Surrogate-model predictions

Sc2O3, Te_O + V_O complex with charge -2, bixbyite | ML-predicted r2SCAN | migration barrier 3.39 eV
Si (Fd-3m), vacancy-mediated Li_Si (V_Si partner) carrying total charge -2, diamond-cubic | ML-r2SCAN | activation energy for migration 1.66 eV
m-ZrO2, complex of Be at a site normally held by Zr and one Se atom in place of a host O atom at nearest-neighbour separation | ML-predicted HSE06 | binding energy with pair and constituents neutral 3.47 eV
low quartz (SiO2), Be on Si's site next to interstitial Li | ML-HSE06 (remark: shallow levels aren't counted) | ε(0/-1) − E_V 1.76 eV
wurtzite GaN (P63mc), copper in place of one gallium atom next to sulfur at a nitrogen site | surrogate HSE06 (remark: shallow levels aren't counted) | +1/0 thermodynamic level (from VBM) 0.15 eV
m-HfO2, V_Hf-V_Hf pair | ML-estimated HSE06 | charge-conserving binding energy for v_Hf(-1) + v_Hf(-1) → v_Hf–v_Hf(-2) 1.62 eV
ceria (CeO2) (Fm-3m), Hf_Ce-Sr_Ce complex | ML-HSE06 (remark: shallow levels aren't counted) | +1/0 thermodynamic level (from VBM) 0.68 eV
w-AlN, substitutional Lu on the Al sublattice next to a N_i interstitial | estimated HSE06 (remark: shallow levels aren't counted) | transition level above valence band (-1/-3) 4.86 eV
zinc-blende ZnTe, complex of a Sn atom occupying a Zn site and a K_i interstitial | estimated HSE06 | pair binding energy at total charge +3 -0.6 eV
SiGe, ordered as zinc blende (the real alloy is random), substitutional oxygen on the germanium sublattice beside fluorine on the germanium site | ML-predicted HSE06 (remark: shallow levels aren't counted) | ε(+2/+1) referenced to the valence band edge 0.29 eV
β-Si3N4 (P63/m), Na at a Si site next to a vacancy on the N site | ML-predicted HSE06 | complex binding energy for total charge 0 3.86 eV
monoclinic Ga2O3, nearest-neighbor pair of Zn replacing a Ga atom and a Mo_Ga substitution | ML-predicted HSE06 | neutral-state association energy 2.68 eV
zinc-blende ZnSe, interstitial C next to interstitial K | ML-estimated HSE06 (remark: shallow levels aren't counted) | +3/+2 level relative to the VBM 0.08 eV
TaN, Sc on N moving with a neighbouring V_N, WC-type | surrogate r2SCAN | hopping barrier for long-range diffusion 4.69 eV
germanium, complex of a substitutional Ga atom and a substitutional vanadium atom | surrogate hybrid DFT (HSE06) | E_bind (energy released on pairing) for (Ga_{Ge}-vanadium_{Ge})^{0} formed from Ga_{Ge}^{1-} + vanadium_{Ge}^{1+} 0.5 eV
bixbyite Y2O3, Lu on Y's site next to interstitial Na | surrogate HSE06 (remark: shallow levels aren't counted) | transition level above valence band (+1/0) 5.24 eV
α-Al2O3, manganese atom occupying an aluminum site next to an extra, interstitial hydrogen atom | surrogate HSE06 | charge-conserving binding energy for Mn_Al(-2) + H_i(-1) → Mn_Al–H_i(-3) -0.29 eV
Y3Al5O12 (Ia-3d), +3 state of Nb(i), garnet | estimated r2SCAN | diffusion barrier 1.28 eV
4H-SiC, Mg_Si-Sn_Si complex | estimated HSE06 | equilibrium binding energy at the valence band's top -0.04 eV
rutile GeO2, Nb occupying one Ge site directly beside the Ca_Ge substitutional defect | estimated HSE06 | neutral complex dissociation energy 3.65 eV
fluorite CaF2, Nb_Ca-Zr_Ca complex | ML-HSE06 (remark: shallow levels aren't counted) | +3/+2 thermodynamic level (from VBM) 6.15 eV
zincite (ZnO), Ge_Zn-C_i complex | ML-estimated HSE06 | defect-pair binding energy for Ge_Zn(+2) + C_i(0) → Ge_Zn–C_i(+2) 0.35 eV
zinc-blende AlAs, single Mg atom replacing Al with substitutional Na on the Al site as its nearest neighbour | surrogate HSE06 | neutral complex dissociation energy 0.29 eV
hexagonal La2O3, complex of boron replacing a lanthanum atom and hafnium substituting for lanthanum | ML-estimated HSE06 | binding energy at E_F = the conduction band's bottom 0.45 eV
bixbyite In2O3, Ga atom occupying an In site next to Se at an O site | estimated HSE06 (remark: shallow levels aren't counted) | transition level above valence band (+4/+2) 0.84 eV
ZnS (F-43m), F_S-V_S pair [+3], zinc-blende | ML-estimated HSE06 | migration barrier 1.63 eV
rhombohedral LaAlO3, first-neighbour pair formed by the Fe_Al substitutional defect and Zr at a site normally held by La | ML-predicted HSE06 | binding energy of the complex formed via Fe_Al(+2) + Zr_La(+1) → Fe_Al–Zr_La(+3) -0.03 eV
CuAu-I ordered InGaAs2 (P-4m2), Si in place of one Ga atom next to Sr at a Ga site, an ordered alloy | estimated HSE06 | binding energy (positive if they attract) (Fermi level at the conduction band's bottom) 0.39 eV
zinc-blende GaP, Se on P's site next to interstitial Na | ML-estimated HSE06 | binding energy of the 0 complex -0.12 eV
anatase TiO2, Y on the Ti sublattice next to the Fe_Ti substitutional defect | surrogate HSE06 (remark: shallow levels aren't counted) | transition level below conduction band (-2/-3) 0.08 eV
HfZrO4 (Pc), Cd_Zr substitutional defect next to substitutional W on the Hf site, an ordered alloy | ML-HSE06 | binding energy (positive if they attract) (Cd_Zr(-2) + W_Hf(-4) → Cd_Zr–W_Hf(-6)) -0.74 eV
zinc-blende GaAs, Re substituting for Ga as a nearest neighbour of La occupying one Ga site | ML-estimated HSE06 (remark: shallow levels aren't counted) | thermodynamic 0/-1 level above the valence band 1.28 eV